Formula & Symmetry & Case & Theory & Result \\
\hline
Ni5GeP2 & Immm & (010) surface & ML-RPBE & adsorption energy of H by RPBE -0.26 eV \\
Zr3Ge2Pb2S14(10-12) slab & P6_3/mmc, #194 & - & ML-DFT (r2SCAN) & adsorption energy of H by r2SCAN -0.38 eV \\
Ti3Au5(0 0 1) slab & P4/mmm, #123 & - & ML-RPBE & adsorption energy of CH3 by RPBE 0.98 eV \\
Bi2Rh3Si5(1 1 0) slab & Ibam, #72 & - & ML-RPBE & adsorption energy of CO by RPBE -0.85 eV \\
Sc2LaCaIr4(1 0 5) slab & Immm, #71 & - & an ML model of the study of adsorption in HSE06+D4 (starting from r2SCAN's structures) & adsorption energy of S by HSE06+D4 -3.15 eV \\
Pt2SnGa(1 0 1) slab & Pmma, #51 & - & an ML model of the study of adsorption in HSE06+D4 (starting from r2SCAN's structures) & adsorption energy of O by HSE06+D4 1.27 eV \\
Ni2MnHg3(0 1 0) slab & Imm2, #44 & - & ML-RPBE & adsorption energy of O by RPBE 1.83 eV \\
La2HfN3 & Immm & (011) surface & ML-RPBE & adsorption energy of H2O by RPBE -0.81 eV \\
VGaAg10SnS10(0 1 1) slab & Cccm, #66 & - & ML-RPBE & adsorption energy of H by RPBE 0.15 eV \\
RbNbSi3B2H4O10(0 1 0) slab & Pmn2_1, #31 & - & ML-DFT (r2SCAN) & adsorption energy of NH3 by r2SCAN -0.87 eV \\
Ca5Al2As6(0 4 1) slab & Pbam, #55 & - & an ML model of the study of adsorption in HSE06+D4 (starting from r2SCAN's structures) & adsorption energy of O by HSE06+D4 -0.98 eV \\
Pt2HfAl & Fm-3m & (111) surface & ML-RPBE & adsorption energy of H by RPBE -0.16 eV \\
La5Mg2SeO9(0 1 0) slab & P2_1/c, #14 & - & an ML model of the study of adsorption in HSE06+D4 (starting from r2SCAN's structures) & adsorption energy of C by HSE06+D4 4.10 eV \\
Co2NiPd(0 0 1) slab & P4/mmm, #123 & - & an ML model of the study of adsorption in HSE06 (starting from r2SCAN's structures) & adsorption energy of H by HSE06 -0.46 eV \\
LaAlO3(2 2 1) slab & Pm-3m, #221 & - & an ML model of the study of adsorption in HSE06+D4 (starting from r2SCAN's structures) & adsorption energy of OH by HSE06+D4 0.90 eV \\
Hf2In5Ir13(1 1 2) slab & P4/mmm, #123 & - & ML-RPBE & adsorption energy of H by RPBE -0.70 eV \\